Estimates, from a fitted model

Table. ML-estimated bandgap [eV].
CdS4Ti2, 0.85
In1.55Cu0.45Se2.5 (P1, #1), 1.08
CO5Sr3, 5.55
AsGa2S3, 2.28
Cd3K2Si2Te8, 1.89
CaCdGeSe4 (Ama2, #40), 2.38
Al0.28Ga0.72P, 2.35
In2B(VO4)3, 2.93
Ba2MnAg1.7484Cu0.1116Se2O2, 1.24
Al2BeO5Sr, 6.97
Cu0.96Au0.04AlTe2, 2.11
CsS3ScSr, 3.12
Mn0.96Cr0.04SeO3, 3.69
In0.4Ga0.6Sb, 0.41
BiSe0.95S0.05Br, 1.56
BaCs2H4O2Se2, 3.57